ML estimates for known or invented materials (not simulated directly).

ML-hybrid DFT (HSE06) predicts that orthorhombic manganese zinc beryllium telluride (MnZn$_2$Be$_3$Te$_6$) (space group No. 35) has an estimated energy gap of 2.4 eV.
ML-hybrid DFT (HSE06) gives monoclinic K$_3$RbZr$_2$Te$_2$O$_{12}$ (space group No. 5) an estimated energy gap of 4.1 eV.
ML-hybrid DFT (HSE06) predicts that monoclinic Al$_2$Sb$_4$Pb$_2$S$_{11}$ (space group No. 4) has an estimated energy gap of 2.2 eV.
ML-hybrid DFT (HSE06) gives monoclinic strontium thorium selenide (SrTh$_2$Se$_5$) (space group No. 14) an estimated energy gap of 2.1 eV.